Surrogate-model predictions

ML-predicted r2SCAN+rVV10 gives the TiSi(001)/Zr(0001) interface (remark: this method has passed no lab check, and failed one on pairs that react) a W_sep of 3.4 J/m^2. ML-predicted r2SCAN+rVV10 predicts that the TiAl-terminated Ti3AlN(001)/Zr(0001) interface (remark: this method has passed no lab check, and failed one on pairs that react) has a W_sep of 3.5 J/m^2.